- AgMg2GaTe4 in I-42m, Ni on Mg's site: ML-DD-RSH-CAM (remark: further charges may be stable) transition level above valence band (0/-1) 1.8 eV
- Cs2Te3 in Cmc21, Zn on Te's site: ML-r²SCAN+rVV10 with HSE06 band edges (remark: further charges may be stable) transition level above valence band (0/-1) 1.2 eV